At the ML-r2SCAN meta-GGA level, Ca$_2$AlVSiSeO$_{10}$ [P2$_1$/c] shows an ε$_∞$ (r2SCAN) of 3.3. According to ML-RPBE, a Sc$_2$SiTe(110) slab [I$\bar{4}$2d] has a *CO adsorption energy ΔE from RPBE of -0.9 eV. At the ML-RPBE level, the (110) surface of RuPtZnAl [F-43m] shows a *CO adsorption energy ΔE from RPBE of -2.0 eV. At the ML-r2SCAN meta-GGA level, a Co$_2$AlRuO$_6$(100) slab [P2$_1$/m] shows an E$_{vac}$ − E$_{VBM}$ of 5.0 eV. According to an ML model of a dielectric-dependent hybrid + SOC, the β-Sc$_{1.5}$In$_{0.25}$Ga$_{0.25}$O$_3$/β-AlIn$_{0.25}$Sc$_{0.75}$O$_3$ heterojunction on β-Al$_{1.5}$In$_{0.25}$Ga$_{0.25}$O$_3$($\bar{2}$01) (remark: this method failed a lab check) has a VBO (β-Sc$_{1.5}$In$_{0.25}$Ga$_{0.25}$O$_3$ − β-AlIn$_{0.25}$Sc$_{0.75}$O$_3$) of 0.2 eV. At the ML-r2SCAN meta-GGA level, Ni$_7$Ag [P4/mmm] shows a shear modulus of 81 GPa. According to ML-r²SCAN+D4, Cu$_3$SeCl$_2$ [Pbam] has a shear modulus of 13 GPa. According to ML-r²SCAN+rVV10, the VSe$_2$/1L TiS$_3$ junction has an unrelaxed work of separation W$_{sep}$ of 0.3 J/m².